Estimates, from a fitted model

# ML-estimated energy gap [electronvolts]; ML-estimated melting point T_m [K]
AsLaO12Pt3Sr2 is 2.1 1592
LaPS$_{4}$ [P2$_{1}$/c, no. 14] is 3.6 1329
Na0.22Bi1.78O3 is 3.0 1155
SrGa$_{2}$SiS$_{6}$ is 3.6 1287
LuKRb$_{2}$Br$_{6}$ is 5.5 1032
Ca$_{2}$HfZrO$_{6}$ is 5.4 2786
MnH4C1.84Tb0.16O6 is 3.8 709
Li$_{0.4}$Ag$_{0.6}$InSe$_{2}$ is 1.6 1127